Compound, Space group, System, Method, Result
strontium lutetium copper telluride SrLuCuTe3, "Pc, #7", (010)-oriented surface, an ML model of the study of adsorption in HSE06+D4 (starting from r²SCAN+rVV10's structures), CO adsorption energy (HSE06+D4) -0.6 eV
intermetallic La2NiAu(001) surface, "I-42m, #121", -, ML-RPBE, ΔE_N (RPBE) -1.2 eV
intermetallic NiPt3Cu4(012) surface, "Immm, #71", -, ML-RPBE, ΔE_H (RPBE) -0.4 eV
intermetallic Sc3Ni2Ga9(101) surface, "Immm, #71", -, an ML model of the study of adsorption in HSE06+D4 (starting from r²SCAN's structures), CO adsorption energy (HSE06+D4) -1.5 eV